Note: every value here is a machine-learned estimate of the named method's result; none was calculated or measured. Some random noise has been added.

For Fe on Ge's site next to Re on Ge's site in zinc-blende SiGe (F-43m, an ordered alloy), we find the estimated HSE06 binding energy of the complex (neutral pair from neutral constituents, isolated defects minus complex) to be 0.76 eV.
The binding energy of the complex (neutral defects, > 0 is attractive) that estimated HSE06 assigns to a bromine-on-silicon substitution adjacent to a fluorine-on-silicon substitution (Br_Si–F_Si) in zinc-blende SiGe (chemically ordered alloy) is about 1.9 eV.
In estimated HSE06, the incremental interstitial binding energy associated with the Fe_i defect held at a cluster of one Se substituted next to a vacancy in diamond-cubic germanium (Fd-3m) (remark: all defects neutral) is 3.1 eV.
In the case of the Sr_Si–Niᵢ center in Si-I, the binding energy (positive if they attract) (between neutral defects) from estimated HSE06 is 2.5 eV.
Estimated HSE06 binding energy (positive if they attract) (between neutral defects) for a defect pair of C in an interstitial position and Ni on the Ge site (C_i–Ni_Ge) in zinc-blende SiGe (ordered mixed crystal): 2.2 eV.
The table lists the estimated HSE06 pair binding energy (positive if bound) for neutral pair from neutral constituents for Sn on Ge's site next to interstitial Co in diamond-cubic Ge (Fd-3m) as 0.3 eV.
Our estimated HSE06 estimate of the interstitial trapping energy for interstitial boron attached to the vacancy-dopant cluster Si4V in diamond-cubic Ge (remark: all defects neutral) is 6.1 eV.
Modelling the Hf-Ga pair (Hfᵢ–Ga_{Si}) in zinc blende SiGe (ordered alloy) with estimated HSE06, one finds that the pair binding energy (neutral defects, > 0 is attractive) is about 1.4 eV.
This section concerns a single oxygen interstitial trapped by a vacancy decorated with two N on adjacent substitutional sites in Ge, whose sequential binding energy (energy with which the preformed neutral cluster holds one further neutral interstitial) in estimated HSE06 is about 2.7 eV.
The estimated HSE06 data give the binding energy for neutral pair from neutral constituents (energy released on pairing) for the Y_Si-Coᵢ complex in Si as 2.10 eV.
[estimated HSE06] The binding energy of the added interstitial for the defect in silicon-I made by adding the molybdenum interstitial to a cluster of one S substituted next to a vacancy (remark: all defects neutral) is 3.20 eV.
For the sequential binding energy (energy with which the preformed neutral cluster holds one further neutral interstitial) of the hafnium interstitial trapped by a vacant site bordered by three Ge in substitutional positions in diamond cubic Si (No. 227), estimated HSE06 yields about 3.4 eV.
Note on the defect in Si made by adding a single vanadium interstitial to a monovacancy with four Sb substituted in its first shell: trapping energy (energy released when the neutral cluster binds one more neutral interstitial) with estimated HSE06 is 1.3 eV.
The short answer is that the estimated HSE06 overall binding energy for a cluster of two Be and two Sn substituted next to a vacancy in germanium (Ge) (remark: all defects neutral) is 2.2 eV.
The predicted incremental interstitial binding energy for a monovacancy with four Te substituted in its first shell in Si after capturing interstitial nitrogen (remark: all defects neutral), using estimated HSE06, is 1.36 eV.
The entry for the tantalum–gold complex (Ta<sub>i</sub>–Au<sub>Ge</sub>) in α-germanium records the estimated HSE06 E<sub>b</sub> (energy cost of separating the pair) for neutral pair from neutral constituents as 1.72 eV.
For Li on Ge's site next to interstitial Pt in zinc-blende SiGe (F-43m, an ordered alloy), estimated HSE06 gives the complex binding energy for neutral pair from neutral constituents (isolated defects minus complex) as 4.2 eV.
For the complex formed when a single cobalt interstitial joins a dopant-vacancy complex of composition NV in α-germanium, the estimated HSE06 attachment energy (one extra neutral interstitial joining a neutral cluster, positive if bound) is about 3.7 eV.
